Surrogate-model predictions

| Compound | Space group | System | Theory | Remark | Result |
|---|---|---|---|---|---|
| polar orthorhombic HfO2 | - | Ta replacing a Hf atom beside a Sc atom occupying a Hf site | surrogate HSE06 | - | charge-conserving binding energy for Sc_Hf(-1) + Ta_Hf(+1) → Sc_Hf–Ta_Hf(0) 0.26 eV |
| β-Ga2O3 | C2/m | nearest-neighbor pair of an extra, interstitial Cu atom and a Cr interstitial | surrogate HSE06 | - | defect-pair binding energy for Cr_i(+1) + Cu_i(+1) → Cr_i–Cu_i(+2) 0 eV |
| cubic Sc2O3 | #206 | Sn at the Sc position adjacent to an interstitial vanadium atom | estimated HSE06 hybrid DFT | shallow levels aren't counted | transition level (3+/4+) above E_v 2.13 eV |
| α-Al2O3 | - | P_Al-V_Al pair [-1] | surrogate HSE06 | - | long-range migration barrier 2.76 eV |
| hafnon, HfSiO4 | - | Mo_Hf-Y_Hf pair | ML-HSE06 | shallow levels aren't counted | ε(-2/-3) measured down from the conduction band edge 0.58 eV |
| wurtzite GaN | - | vacancy on the Ga sublattice immediately neighbouring Na on the Ga sublattice | surrogate HSE06 | - | binding energy (positive if they attract) (between neutral defects) 2.47 eV |
| zinc-blende InP | - | N on P's site next to a vacancy of In | ML-predicted HSE06 | - | binding energy (positive if they attract) (N_P(0) + v_In(-3) → N_P–v_In(-3)) 0.36 eV |
| 4H-SiC | P63mc | P_C-K_i pair | estimated HSE06 | shallow levels aren't counted | ε(+2/0) referenced to the valence band edge 2.97 eV |